Surrogate-model predictions

formula; system; method; remark; transition level above valence band (+6/+4) [eV]
baddeleyite-type HfO2; C_Hf–S_O center; ML-predicted HSE06; shallow levels aren't counted; 0.84